ZrH on ZnO(10-10) by ML-r2SCAN with HSE06 band edges (remark: this method failed a lab check) => electron injection barrier -0.11 eV
AlSb (001)/Ni₂P interface by ML-r2SCAN with HSE06 band edges (remark: this method failed a lab check) => electron injection barrier 1.00 eV
Pt2Sn3 on diamond(001) by ML-r2SCAN with HSE06 band edges (remark: this method failed a lab check) => electron injection barrier 4.56 eV
ZrGa2 on ZnO(000-1) by ML-r2SCAN with HSE06 band edges (remark: this method failed a lab check) => electron injection barrier 0.14 eV
Ta2B on 6H-SiC(0001) by ML-r2SCAN with HSE06 band edges (remark: this method failed a lab check) => electron injection barrier 0.78 eV
LaGe on InAlP2(110) by ML-r2SCAN with HSE06 band edges (remark: this method failed a lab check) => electron injection barrier 0.92 eV
AlN (101̄0)/TaB₂ interface by ML-r2SCAN with HSE06 band edges (remark: this method failed a lab check) => electron injection barrier 2.45 eV
ZnO (101̄0)/YGa₂ interface by ML-r2SCAN with HSE06 band edges (remark: this method failed a lab check) => electron injection barrier -0.37 eV
AlN (0001)/Pt₅Ga₃ interface by ML-r2SCAN with HSE06 band edges (remark: this method failed a lab check) => electron injection barrier 3.10 eV
Li on 6H-SiC(0001) by ML-r2SCAN with HSE06 band edges (remark: this method failed a lab check) => electron injection barrier 0.90 eV
4H-SiC (0001̄)/OsB₂ interface by ML-r2SCAN with HSE06 band edges (remark: this method failed a lab check) => electron injection barrier 1.24 eV
Si (100)/PdTe interface, with segregated Au by ML-r2SCAN with HSE06 band edges (remark: this method failed a lab check) => electron injection barrier 0.63 eV
CdS (0001)/Nb₅Si₃ interface by ML-r2SCAN with HSE06 band edges (remark: this method failed a lab check) => electron injection barrier -0.18 eV
AlGaAs₂ (001)/Cr₃Ga interface by ML-r2SCAN with HSE06 band edges (remark: this method failed a lab check) => electron injection barrier 0.92 eV
FeB4 on ZnTe(110) by ML-r2SCAN with HSE06 band edges (remark: this method failed a lab check) => electron injection barrier 1.01 eV
YNi3 on CdZnTe2(001) by ML-r2SCAN with HSE06 band edges (remark: this method failed a lab check) => electron injection barrier 0.28 eV
Ta3Sn on CdS(0001) by ML-r2SCAN with HSE06 band edges (remark: this method failed a lab check) => electron injection barrier -0.04 eV
SiGe (100)/VSn₂ interface by ML-r2SCAN with HSE06 band edges (remark: this method failed a lab check) => electron injection barrier 0.78 eV
ZnS (001)/ScRh₃ interface by ML-r2SCAN with HSE06 band edges (remark: this method failed a lab check) => electron injection barrier 0.85 eV
β-Ga₂O₃ (001)/Sc₅Sn₃ interface by ML-r2SCAN with HSE06 band edges (remark: this method failed a lab check) => electron injection barrier -0.09 eV
ZnO (0001̄)/W₅Si₃ interface by ML-r2SCAN with HSE06 band edges (remark: this method failed a lab check) => electron injection barrier -0.05 eV
Si (111)/Ni₄B₃ interface, with segregated O by ML-r2SCAN with HSE06 band edges (remark: this method failed a lab check) => electron injection barrier 0.52 eV
Eu on ZnS(001) by ML-r2SCAN with HSE06 band edges (remark: this method failed a lab check) => electron injection barrier 0.68 eV
Si (100)/Rh₂Sn interface by ML-r2SCAN with HSE06 band edges (remark: this method failed a lab check) => electron injection barrier 0.64 eV